ThMgAl48Si10 (P4/m) | ML-r²SCAN | ħω_p 6.35 eV
InAlAs (In content 81.25%)/InAs heterojunction, coherently strained to (001)-oriented GaSb | ML-HSE06 + SOC (remark: this method failed a lab check) | barrier height for holes going from In0.8125Al0.1875As to InAs -0.04 eV
K0.5Ag0.5NbO3/Ba0.5Sr0.5TiO3 heterojunction, coherently strained to (001)-oriented SrTiO3 | an ML model of a dielectric-dependent hybrid + SOC (remark: this method failed a lab check) | barrier height for electrons going from K0.5Ag0.5NbO3 to Ba0.5Sr0.5TiO3 0.50 eV
intermetallic La2Co9Al (No. 65) | ML-r²SCAN | ħω_p 3.00 eV